Output of a DFT surrogate for real and hypothetical materials (not first-principles results):

ML-r2SCAN+rVV10 gives a bilayer of InGaTe₃ (remark: this method failed a lab check) a separation work of 0.25 J m-2. ML-r²SCAN predicts that La₅Al₃C₄ (R3̄m) has a shear modulus of 37 GPa. ML-r2SCAN+rVV10 predicts that MgZnCdI₆ (Pmc2₁) has an E_f of -0.8 eV/atom. ML-HSE gives PtIrBr7 (C2/c) an estimated energy gap of 1.9 eV. ML-r²SCAN predicts that K₃Th₂Tl₃F₁₄ (P1̄) has a hole mass of 6 m_0. ML-r2SCANh predicts that Zn2SnSiN4 (Pmn21) has a static dielectric constant κ of 10. ML-r2SCAN+rVV10 with HSE06 band edges gives fcc Cu (111) deposited on trigonal HfS₂ (0001) (remark: this method failed a lab check) an electron barrier height of 0.2 eV. ML-r²SCAN gives Ag₂MgGeSe₄ (I4̄) a high-frequency dielectric constant ε∞ of 7.2. ML-r²SCAN predicts that the YSc₂Ir (0 0 1) surface (Pnma) has a vacuum work function of 3.0 eV. ML-r²SCAN predicts that the Sc₁₅CrC₈ (112̄0) surface (P3m1) has a specific surface energy of 1.5 J m-2. ML-r²SCAN gives the NiMn₁₀N₈ (0 0 1) surface (C2/m) a specific surface energy of 1.2 J m-2. ML-r2SCAN+rVV10 with HSE06 band edges gives cubic Laves phase MgCu₂ (100) deposited on rhombohedral Bi₂Se₃ (0001) (remark: this method failed a lab check) an electron barrier height of -0.7 eV.